Within ML-r2SCAN, quasi-harmonic to first order, Ge16Te7 (space group I-43m) is found to have a mean linear thermal expansion coefficient at 300 K from r2SCAN of 9.4 10⁻⁶/K. melt-quenched amorphous SnO₂-SiO₂ (molar ratio 85:15) was studied in ML-r2SCAN with HSE06's shift (remark: a learned potential made the glass; this method failed a lab check), where its estimated optical band gap (Tauc) equals 2.49 eV.